Surrogate-model predictions for real and hypothetical materials (not calculations)

crystal	space group	functional	E_form [eV/atom]
RbDy2AuO4	P63/mmc	ML-r2SCAN+U	-2.8